- CdCrSbO6 [P42nm, no. 102], evaluated at temperature T = 300 K: ML-r²SCAN+U lattice thermal conductivity κ_l in the absence of isotopic disorder 5.8 W/mK
- Ti5Ge3 on a 4H-SiC(000-1) substrate: ML-DFT-r2SCAN energy per unit interface area 1.95 J m⁻²
- La3Ga14Ti2 [I4/mmm, no. 139], (001) facet: ML-RPBE RPBE-calculated carbon adsorption energy ΔE_C* 2.68 eV
- K2CaP2O6 [P1], at 300 K: ML-DFT-r2SCAN lattice thermal conductivity κ_l in the absence of isotopic disorder 1.20 W/mK
- HfTa6Cu3Sn2O24 [Cmmm, no. 65]: ML-r²SCAN+U (remark: without LO-TO splitting) maximum zone-center phonon frequency (no LO-TO splitting) 896 cm⁻¹
- KBa4Sb3O12 [Im-3m, no. 229], Mg at the Sb position (Mg_{Sb}): ML-r²SCAN with HSE06 band edges (remark: further charges may be stable) acceptor level (-/0) above E_v 1.05 eV
- amorphous Ge30As20Se50: ML-DFT-r2SCAN (remark: a learned potential made the glass) static relative permittivity 12.2
- largely disordered La on a-ZrO2: ML-DFT-r2SCAN (remark: a learned potential made the glass; this method failed a lab check) WF_eff 3.56 eV
- Hf3Ni7As4 [C2/m, no. 12], (20-1) facet: ML-DFT-PBEsol workfunction 4.34 eV
- Si0.53Sc0.22Al0.13Ca0.12O1.219N0.324 glass: ML-DFT-HSE06 (remark: a learned potential made the glass) estimated band gap E_g including band-tail states 4.49 eV
- ZnGa2SiN4 [I-4, no. 82]: ML-r²SCAN+rVV10 elastic shear modulus 121 GPa
- bilayer TaFe2Se2: ML-r²SCAN+rVV10 (remark: this method failed a lab check) work of separation 0.358 J m⁻²
- Al0.0625Ga0.9375As0.9375Sb0.0625/In0.5Al0.5As0.75Sb0.25 heterojunction, (001) orientation, at the in-plane lattice constant of InP: ML-HSE06 with spin–orbit coupling (remark: this method failed a lab check) ΔE_c (In0.5Al0.5As0.75Sb0.25 relative to Al0.0625Ga0.9375As0.9375Sb0.0625) 0.33 eV
- RbTlLiPS4 [I-4]: ML-DFT-HSE06 estimated band gap 3.10 eV
- Mg3Hf on a-HfO2, with 2 O/nm² at the interface: ML-DFT-r2SCAN (remark: a learned potential made the glass) work of adhesion W_ad for rigid separation 2.72 J m⁻²
- Ni3CoTe8 [P2/m, no. 10]: ML-DFT-r2SCAN elastic shear modulus 25.2 GPa
- Ga0.8125Al0.1875N/Zn0.75Mg0.25O heterojunction, (10−10) orientation, at the in-plane lattice constant of ZnO: ML-HSE06 with spin–orbit coupling (remark: this method failed a lab check) ΔE_c (Mg0.25Zn0.75O relative to Al0.1875Ga0.8125N) -0.18 eV
- Ge25Sb22Te53 glass: ML-r²SCAN+rVV10 (remark: a learned potential made the glass) ρ 5.71 g/cm3
- SrIn2O4 [P42/mnm, no. 136]: ML-DFT-HSE06 ion-clamped dielectric constant 3.91
- PbCoPuO6 [P-31c, no. 163], (10-10) facet: ML-r²SCAN+U surface energy per unit area 0.61 J m⁻²
- Gd2Bi4O9 [I4/m, no. 87], Gd interstitial (Gd_{i}), under the most favorable growth conditions for the defect: ML-r²SCAN with HSE06 band edges (remark: further charges may be stable) defect formation energy at mid-gap 2.69 eV
- ZnSb4 [P41212, no. 92]: ML-DFT-r2SCAN conduction-band effective mass 0.44 mₑ
- NiAu3 [Pm-3m, no. 221], (100) facet: ML-DFT-r2SCAN workfunction 5.04 eV
- Rh6Mn6Zn [P6/mmm, no. 191]: ML-DFT-r2SCAN bare plasma frequency ω_pl 2.85 eV